amorphous Sb15Se74Te11 | ML-r²SCAN+D3 (remark: a learned potential made the glass) | formation energy 0.0 eV/atom
Co2Nd5Sr in No. 71 | ML-r2SCAN meta-GGA | plasma frequency 2.0 eV
BrCd in No. 160 | ML-r2SCAN meta-GGA | electronic permittivity by r2SCAN 4.3
Al2P4Sr3 in No. 15, oxygen substitutional on phosphorus, in the growth that favours it most | ML-r²SCAN with HSE06 band edges (remark: further charges may be stable) | formation energy with Fermi level in mid gap 1.1 eV
Mg2O8Zr3 in No. 81 | ML-r²SCAN0 (remark: without LO-TO splitting) | top optical phonon 731 cm⁻¹
Ag2MgO4 in No. 88 | ML-r2SCAN meta-GGA | electronic permittivity by r2SCAN 9
melt-quenched amorphous Mn-Co-Sc-P (22 at.% Co, 19 at.% Sc and 17 at.% P, balance Mn) | ML-r2SCAN meta-GGA (remark: a learned potential made the glass) | formation energy -0.3 eV/atom
Ag4Cu in No. 68 | ML-r2SCAN meta-GGA | bulk modulus 109 GPa
glassy S-Ge-Si (31 at.% Ge and 13 at.% Si, balance S) | ML-r²SCAN+D3 (remark: a learned potential made the glass) | estimated gap without tail states 2.1 eV
C15H14BrNO in P-1 | ML-r²SCAN+rVV10 | hole mass 9 m_e
Ba2LiSi3 in No. 70 | ML-r2SCAN meta-GGA | static permittivity 24
glassy silicon boron titanium aluminum oxide (Si0.6B0.18Ti0.14Al0.08O1.87) | ML-r2SCAN meta-GGA (remark: a learned potential made the glass) | static dielectric constant 4.8
monoclinic MoO2(010)/hexagonal GaS(0001) | ML-r²SCAN+rVV10 with HSE06 band edges (remark: this method failed a lab check) | electron barrier 2.0 eV
B2Ba2FeO6 in No. 2, oxygen vacancy hopping, ion charge: -2, path: the easiest | ML-r²SCAN on a learned potential's paths | migration barrier 0.7 eV
BrCl3Nb3O8Pa in No. 15 | ML-r²SCAN and r²SCAN+rVV10 | electronic permittivity 4.8
Ti3Tc gate on a-ZrO2 | ML-r2SCAN meta-GGA (remark: a learned potential made the glass) | unrelaxed work of separation 4.2 J/m²
Mo2O5(SeO4) in P-1 | ML-r2SCAN meta-GGA | electronic permittivity by r2SCAN 4.5
TiV2W2 in P21/m | ML-r2SCAN meta-GGA | energy of formation 0.0 eV per atom
Co3ZrO5 in P3m1 | ML-r2SCAN meta-GGA | shear modulus 48 GPa
glassy Si0.342C0.165N0.494:H (21 at.% H, mass density 2.621 g cm⁻³) | ML-r²SCAN+rVV10 (remark: a learned potential made the glass) | formation energy -0.7 eV/atom
LaCrOSe2 in C2/m, (31-2) surface | ML-r2SCAN meta-GGA | work function 4.3 eV
glassy Te-As-Ge-Se (24 at.% As, 22 at.% Ge and 14 at.% Se, balance Te) | ML-r2SCAN meta-GGA (remark: a learned potential made the glass) | static dielectric constant 19
InLa2Pd4Sn3 in No. 115, (112) surface | ML-r2SCAN meta-GGA | work function 3.9 eV
CuSi2SrYZn in No. 156, (0001) surface | ML-r2SCAN meta-GGA | surface energy 1.2 J/m²